# Output of a DFT surrogate for known or invented materials

When Ta0.7Ga0.3O1.5 on a Si substrate is calculated with ML-r2SCAN with hybrid band edges (remark: a learned potential made the glass; this method failed a lab check), the conduction band offset (CBO, barrier for electrons) is 0.8 eV.

When AcBr3Cu2HfI6 (C2/m) is calculated with ML-r2SCAN meta-GGA, the predicted Eg is 1.8 eV.

When a (11-2)-oriented NiP4Si3 surface (Cm) is calculated with ML-r2SCAN+D4, the E_surf is 1.0 J/m².

We ran ML-r2SCAN+rVV10 on the single-layer α-In2Se3 (octahedral In down)/Zn(10-10) interface and found that its Wad (unrelaxed) is 0.5 J/m².

We ran ML-r2SCAN+rVV10 on TiSnTe4 (Cmc21) and found that its effective mass (holes) is 0.5 mₑ.

We ran ML-r2SCAN meta-GGA on TiFe2 on top of β-Ga2O3(100) and found that its interfacial energy is -0.6 J/m².

When Sn(100) (I41/amd) deposited on Bi4Si3O12(110) (I-43d) is calculated with ML-r2SCAN+rVV10 with HSE06 band edges (remark: this method failed a lab check), the electron Schottky barrier is 1.9 eV.

We ran ML-r2SCAN+U+rVV10 on InO(OH)2 (C2/c) (remark: without LO-TO splitting) and found that its ω_max(Γ) is 3727 1/cm.

We ran ML-r2SCAN meta-GGA on Co4Cu3Sn3Rh4Au2 (P4/mmm) and found that its shear elastic modulus is 55 GPa.

We ran ML-HSE06 + spin-orbit coupling on the interface of InAs0.875Sb0.125 with AlP0.375Sb0.625, strained to InP (001) (remark: this method failed a lab check) and found that its CBM of AlP0.375Sb0.625 relative to InAs0.875Sb0.125 is 0.9 eV.

We ran ML-r2SCAN+rVV10 on P3Se15Ti4 (P4/nmm) and found that its ΔEf is -0.7 eV atom⁻¹.

When La4CO3 (Cmmm) is calculated with ML-r2SCAN+rVV10, the ΔEf is -2.5 eV atom⁻¹.